CO₂Sc₃ (space group C2/c), Vac_O× defect, at the O-rich extreme / ML-DFT-r2SCAN / formation energy 6.59 eV
AgCuSe₄SnZn (space group I-4), Al_Zn defect / ML-DFT-HSE06 (remark: further charges may be stable) / transition level above valence band (+1/0) 0.70 eV
Br₁₂Ca₅Mn (space group C2/m) / ML-r2SCAN+U+rVV10 / mean electron effective mass 2.8 electron masses
FeIr₂P₆ (space group R3m), Vac_P defect / ML-DD-RSH-CAM (remark: further charges may be stable) / transition level above valence band (0/-1) 0.68 eV
platinum, dilute solid solution of titanium / ML-DFT-r2SCAN / heat of solution from its element -4.15 eV
Sn3Ir2Cd3 (space group P-62m) / ML-DFT-r2SCAN / formation energy -0.09 eV per atom
Cr(110) bonded to LiCl(110) (rock salt structure) / ML-r2SCAN+rVV10 with HSE06 band edges / electron barrier 2.83 eV
melt-quenched amorphous (SiO₂)₀.₈₈₃(Y₂O₃)₀.₁₁₇ / an ML model of a learned potential / density 2.77 g/cm³
calcium dioxide (space group C2/c) / ML-DFT-r2SCAN / static dielectric constant 8.8
Si0.125Ge0.875/Si0.875Sn0.125 on Si0.5Ge0.5(001) / ML-HSE06 + SOC (remark: this method failed a lab check) / hole barrier from the first layer into the second 0.43 eV
AlP₀.₄₃₇₅Sb₀.₅₆₂₅/ZnSe heterojunction, (001) orientation, at the in-plane lattice constant of AlAs / ML-HSE06 + SOC (remark: this method failed a lab check) / electron barrier from the first layer into the second -0.01 eV
Al₃Fe₂Pd (space group P4/mmm), Pd_Fe + Fe_Pd antisite pair, charge: 0 / ML-DFT-r2SCAN / energy to exchange two nearby atoms 0.14 eV
AsHfPd (space group F-43m), Hf diffusing interstitially, path: the easiest / ML-HSE06 on a learned potential's paths / migration barrier 1.18 eV
SrAg2ZnF8 (space group P-1), (100) surface / ML-DFT-r2SCAN / ionization potential 7.64 eV
O₆Ra₂SrU(10-1) surface (space group P2₁/c), from the bulk band edges / ML-DFT-HSE06 / ionization potential 6.05 eV
CdZn4Te4S (space group Imm2), In on Cd's site / ML-DFT-HSE06 (remark: further charges may be stable) / transition level above valence band (+1/0) 1.76 eV
Ag₂CdGeS₄ (space group I-42m) / ML-r2SCAN+rVV10 / bulk modulus 64 GPa
melt-quenched amorphous Ga₁₈Ge₈S₇₄ (at.%) / an ML model of a learned potential / density 2.59 g/cm³
Ni₂Sb₂Zr (space group I4/mmm) / ML-DFT-HSE06 / predicted band gap 0.00 eV
CGaNb₃ (space group Cmcm), Vac_Ga× defect, at the Ga-rich extreme / ML-DFT-r2SCAN / formation energy 3.23 eV
BiSiZr₂ (space group P2₁/m) / ML-DFT-r2SCAN / bulk modulus 106 GPa
AgBr₂Rb(001) surface (space group Cmcm) / ML-DFT-r2SCAN / surface energy 0.19 J/m²
CaSe (space group P63mc) / ML-r2SCAN, quasi-harmonic to first order / mean linear thermal expansion at 300 K by r2SCAN 6.9 10⁻⁶/K
HfNi₁₀Y (space group Pmmm) / ML-DFT-r2SCAN / bulk modulus 179 GPa
CaN₄NaReSr (space group Cm) / ML-DFT-r2SCAN / predicted band gap 2.64 eV
Be₂Hg₂PdS₅Sn (space group P2₁/c), N_S defect / ML-DFT-HSE06 (remark: further charges may be stable) / transition level above valence band (0/-1) 0.06 eV
Cs₉H₂₅Hg₅Rb₆ (space group I4/mcm) / ML-DFT-r2SCAN / hole mass 1.43 m_e
rhenium (space group P6₃/mmc), dilute solid solution of chromium / ML-DFT-r2SCAN / heat of solution from its element 0.09 eV
As₂₄PrY₇Zn₂₄ (space group P-1), Hᵢ defect, in the growth regime where the defect forms most readily / ML-r2SCAN+rVV10 with HSE06 band edges (remark: further charges may be stable) / formation energy with Fermi level in mid gap 1.21 eV
amorphous Al49Ti39Y12 oxide / ML-r2SCAN+rVV10 (remark: a learned potential made the glass) / Young's modulus 136 GPa
Al₆Mn₅Si₄Ta₅ (space group P4mm) / ML-DFT-r2SCAN / plasma energy in r2SCAN 1.93 eV
La2ScIn2Ag7Sn2 (space group Pm) / ML-DFT-r2SCAN / predicted band gap 0.00 eV